Output of a DFT surrogate for known or invented materials.

ML-HSE06 with spin–orbit coupling gives the junction between GaAs1−xSbx (x = 0.875) and Zn0.8125Cd0.1875S0.75Te0.25 (substrate: InP(001)) (remark: this method failed a lab check) a band offset VBM(first layer) − VBM(second layer) of 1.34 eV. ML-HSE06 with spin–orbit coupling predicts that the junction between AlAs1−xSbx (x = 0.3125) and MgS1−xSex (x = 0.875) (substrate: GaAs(001)) (remark: this method failed a lab check) has a band offset VBM(first layer) − VBM(second layer) of 2.11 eV. ML-HSE06 with spin–orbit coupling gives the junction between Al0.625Ga0.375As0.375Sb0.625 and AlP (substrate: AlAs0.875Sb0.125(001)) (remark: this method failed a lab check) a band offset VBM(first layer) − VBM(second layer) of 1.25 eV. ML-HSE06 with spin–orbit coupling gives the junction between InxAl1−xP (x = 0.25) and AlP1−xSbx (x = 0.0625) (substrate: AlAs0.4375P0.5625(001)) (remark: this method failed a lab check) a band offset VBM(first layer) − VBM(second layer) of -0.17 eV.